Predictions of a model fitted to DFT for possibly hypothetical materials (not calculations)

With ML-PBEsol+U, we obtain for BaMgAsF in P4/nmm a static permittivity of 13.7.
With ML-r2SCAN+U and HSE06, we obtain for FeAlSr5TeO10 in P1, no. 1 a static permittivity of 16.6.
With ML-r²SCAN, we obtain for Li4Rb2O3 in I4/mmm, no. 139 a static permittivity of 9.5.
Calculations on Ca2SnGeSi2O10 in P-1 with ML-r²SCAN yield a static permittivity of 11.7.
Calculations on RhYS3 in Pnma, no. 62 with ML-r²SCAN yield a static permittivity of 21.3.
With ML-r2SCAN and r2SCAN+rVV10, we obtain for SnUS3 in Pc, no. 7 a static permittivity of 26.1.
With ML-r2SCAN+U and HSE06, we obtain for FeSnIn2Te6 in P-1, no. 2 a static permittivity of 18.5.
Calculations on Ba2YbP2O8 in R-3m, no. 166 with ML-r2SCAN+rVV10, with HSE06's ε∞ yield a static permittivity of 12.7.
With ML-r2SCAN and r2SCAN+rVV10, we obtain for ordered Mg0.6Hg0.4Se in I-4m2, no. 119 a static permittivity of 11.7.
Calculations on Y2Ge2O7 in C2/m, no. 12 with ML-r²SCAN yield a static permittivity of 10.1.
With ML-r2SCAN+U, we obtain for ZrFr2Te3O12 in R-3m, no. 166 a static permittivity of 15.4.
With ML-r2SCANh, we obtain for Ta2CaO6 in P-31m, no. 162 a static permittivity of 16.4.
With ML-r2SCAN and r2SCAN+rVV10, we obtain for C6K6CaCl2N2O in Pc, no. 7 a static permittivity of 6.7.
Calculations on CuKTe in P6_3/mmc, no. 194 with ML-r2SCAN and r2SCAN+rVV10 yield a static permittivity of 9.0.
With ML-r²SCAN, we obtain for RbSr(BH4)3 in Pna21 a static permittivity of 5.94.
With ML-r²SCAN, we obtain for Rb6OSe2 in P-3m1, no. 164 a static permittivity of 9.0.
With ML-r2SCAN+U and HSE06, we obtain for V4NiCuO12 in C2, no. 5 a static permittivity of 9.3.
Calculations on Gd4Ca3O9 in R-3c, no. 167 with ML-r2SCAN and HSE06 yield a static permittivity of 21.6.
Calculations on ZnCaO2 in Cmcm, no. 63 with ML-PBEsol+U yield a static permittivity of 14.8.
Calculations on YCl2 in C2/m, no. 12 with ML-r2SCAN+U+rVV10 and HSE06 yield a static permittivity of 7.6.
Calculations on Sm3Ge6N11 in P4bm with ML-r²SCAN yield a static permittivity of 15.7.
With ML-r²SCAN, we obtain for OsAs4 in C2/m, no. 12 a static permittivity of 23.6.
With ML-r2SCAN+U, with HSE06's ε∞, we obtain for VCa2O4 in P2_1/c, no. 14 a static permittivity of 13.7.
With ML-r2SCANh, we obtain for MgGe2O5 in Cmcm, no. 63 a static permittivity of 11.3.
Calculations on Ga2Tl5Na2K3F18 in P1, no. 1 with ML-r²SCAN yield a static permittivity of 14.5.
Calculations on TlInS2 in P21 with ML-r²SCAN yield a static permittivity of 22.5.
With ML-HSE, we obtain for ordered Ba0.4Ca0.6O in P3, no. 143 a static permittivity of 19.9.
With ML-r2SCAN+U and HSE06, we obtain for FeSO4·2H2O in Pccn a static permittivity of 6.33.
With ML-r²SCAN, we obtain for Ho3O4I in Cmcm, no. 63 a static permittivity of 12.6.
Calculations on Zr2OS3 in C2/m, no. 12 with ML-r2SCAN and r2SCAN+rVV10 yield a static permittivity of 19.6.
Calculations on La4Mg3O9 in R3, no. 146 with ML-r2SCAN0 yield a static permittivity of 26.3.
Calculations on Dy2NaKO4 in C2/m, no. 12 with ML-PBEsol+U yield a static permittivity of 15.2.